Estimated by a model fitted to DFT

At the ML-estimated DFT-HSE06 level, a pair made of the O interstitial and Al substituting for Ga in zinc-blende GaP in F-43m shows a binding energy of the complex (neutral pair from neutral constituents, positive = bound) of 0.31 eV.
At the ML-estimated DFT-HSE06 level, a pair made of Ta substituting for In and Hf substituting for In in ZB InP shows a binding energy of the complex (Hf_In^+ + Ta_In^+ ⇌ (Hf_In–Ta_In)^2+, positive = bound) of -0.24 eV.
At the ML-DFT-HSE06 level, a pair made of Fe substituting for Mg and F substituting for O in B1 MgO shows a binding energy of the complex (F_O^+ + Fe_Mg^+ ⇌ (F_O–Fe_Mg)^2+, positive = bound) of -0.55 eV.
According to estimated DFT-HSE06, Ca on Si's site next to P on Si's site in 3C-SiC in F-43m (remark: shallow levels aren't counted) has an acceptor ionization energy (0/−) of 0.82 eV.
At the ML-DFT-r2SCAN level, diffusion of Si-site Fe via Si vacancies in diamond-cubic Si in Fd-3m (-1 charge state) shows a migration barrier of 1.31 eV.
At the ML-DFT-HSE06 level, a pair made of the O self-interstitial and a Hf vacancy defect in monoclinic HfO2 (remark: shallow levels aren't counted) shows a (4−/6−) charge transition level above the VBM of 3.42 eV.
According to ML-predicted DFT-HSE06, a pair made of the N interstitial and Be substituting for Ga in monoclinic Ga2O3 (remark: shallow levels aren't counted) has an acceptor ionization energy (0/−) of 3.11 eV.
At the estimated DFT-HSE06 level, a pair made of the Mn interstitial and a Zr vacancy defect in ZrHfO4 in Pc (long-range-ordered alloy) (remark: shallow levels aren't counted) shows a (3−/4−) charge transition level above the VBM of 4.89 eV.
At the estimated DFT-r2SCAN level, Fe_i diffusion in wurtzite AlN in P6_3mc (+1 charge state) shows a migration barrier of 1.22 eV.
According to ML-predicted DFT-HSE06, Ga on In's site next to a vacancy of O in bixbyite In2O3 in Ia-3 has a binding energy of the complex (Ga_In^0 + Vac_O^2+ ⇌ (Ga_In–Vac_O)^2+, positive = bound) of 0.49 eV.
At the ML-estimated DFT-r2SCAN level, Fe_i diffusion in corundum Al2O3 in R-3c (+4 charge state) shows a migration barrier of 4.25 eV.
According to ML-predicted DFT-HSE06, a pair made of Nb substituting for Cu and Li substituting for Cu in Cu2O in Pn-3m has a binding energy of the complex (Li_Cu^0 + Nb_Cu^0 ⇌ (Li_Cu–Nb_Cu)^0, positive = bound) of 0.12 eV.
According to ML-DFT-HSE06, a pair made of the Ni interstitial and a substitutional Ge impurity in diamond (C) has a binding energy of the complex (Ge_C^0 + Ni_i^- ⇌ (Ge_C–Ni_i)^-, positive = bound) of 0.63 eV.
At the ML-DFT-HSE06 level, F on O's site next to Sb on Si's site in α-quartz SiO2 in P3221 (remark: shallow levels aren't counted) shows a (0/2−) charge transition level below the CBM of 1.14 eV.
At the ML-predicted DFT-r2SCAN level, As migration by the interstitial mechanism in LiTaO3 in R3c (rhombohedral, charge -1) shows a migration barrier of 0.71 eV.
According to ML-estimated DFT-HSE06, a pair made of the Li interstitial and Mn substituting for Zr in monoclinic ZrO2 has a binding energy of the complex (Mn_Zr^2- + Li_i^+ ⇌ (Mn_Zr–Li_i)^-, positive = bound) of 0.93 eV.
At the ML-predicted DFT-HSE06 level, a pair made of the Fe interstitial and Nb substituting for W in tungstenite (WS2) in P6_3/mmc shows a binding energy of the complex (Fermi energy at the valence band edge, positive = bound) of 1.14 eV.
According to ML-predicted DFT-HSE06, a pair made of the Na interstitial and S substituting for As in ZB GaAs has a binding energy of the complex (S_As^+ + Na_i^+ ⇌ (S_As–Na_i)^2+, positive = bound) of -0.42 eV.
According to ML-DFT-r2SCAN, Re_i diffusion in rutile TiO2 in P4_2/mnm (+2 charge state) has a migration barrier of 2 eV.
According to ML-DFT-r2SCAN, N_i diffusion in zircon-type HfSiO4 in I4_1/amd (-1 charge state) has a migration barrier of 1.27 eV.
At the ML-estimated DFT-HSE06 level, Zr on La's site next to interstitial Li in hexagonal La2O3 in P-3m1 shows a binding energy of the complex (Zr_La^- + Li_i^+ ⇌ (Zr_La–Li_i)^0, positive = bound) of 0.48 eV.
At the ML-estimated DFT-HSE06 level, a pair made of Sn substituting for Si and P substituting for N in beta-Si3N4 shows a binding energy of the complex (P_N^2+ + Sn_Si^0 + h⁺ ⇌ (P_N–Sn_Si)^3+, positive = bound) of 1.45 eV.
At the ML-estimated DFT-HSE06 level, Cu_i diffusion in rutile SnO2 in P4_2/mnm (+3 charge state) shows a migration barrier of 0.5 eV.
According to estimated DFT-HSE06, Si on In's site next to interstitial O in InGaZnO4 in P2/m (an ordered alloy) has a binding energy of the complex (Si_In^+ + O_i^0 ⇌ (Si_In–O_i)^+, positive = bound) of 0.53 eV.